Estimates for ideal, clean interfaces

compound & theory & remark & ideal work of separation [J/m²] \\
\hline
monoclinic PrNbO₄(221̄)/rhombohedral CdCl₂(0001) interface & surrogate r2SCAN+rVV10 & - & 0.4 \\
rhombohedral Ba₃Nb₂O₈(0001)/trigonal Ba₃MgNb₂O₉(0001) interface & surrogate r2SCAN+rVV10 & - & 1.5 \\
cubic BaSe(100)/tetragonal CaCrO₄(101) interface & surrogate r2SCAN+rVV10 & - & 0.6 \\
P4/mbm Ta3B2(111) on P-3m1 CaMg2N2(10-11) & surrogate r2SCAN+rVV10 & this method failed a lab check: work of separation & 2.2 \\